## LaFe7H12Ir2 (P4_2/m, #84)
ML-r2SCAN meta-GGA results
formation enthalpy: -0.08 eV atom⁻¹